Rough figures, taken from calculations and perturbed at random

Formula & System & Theory & Remark & Result \\
\hline
monoclinic hafnium oxide & Sc-Ta pair (Sc_Hf–Ta_Hf) & approximate DFT-HSE06 & - & binding energy (positive if they attract) (Sc_Hf(0) + Ta_Hf(+1) → Sc_Hf–Ta_Hf(+1)) -0.05 eV \\
c-silicon & Pt-Sb pair (Pt_Si–Sb_Si) & approximate DFT-HSE06 & - & binding energy (positive if they attract) (between neutral defects) 1.43 eV \\
alpha-quartz silica & Mg-F pair (Mg_Si–F_i) & approximate DFT-HSE06 & Mg_Si–F_i(-3) may not be converged; Mg_Si–F_i can rearrange into a lower defect; F_i can rearrange into a lower defect & binding energy (positive if they attract) (Mg_Si(-2) + F_i(-1) → Mg_Si–F_i(-3)) -1.3 eV \\
4H-silicon carbide & P-vacancy pair (P_Si–v_Si) & approximate DFT-HSE06 & P_Si–v_Si(+1) can rearrange into a lower defect; P_Si–v_Si can rearrange into a lower defect; v_Si can rearrange into a lower defect & binding energy (positive if they attract) (P_Si(+1) + v_Si(0) → P_Si–v_Si(+1)) 0.13 eV \\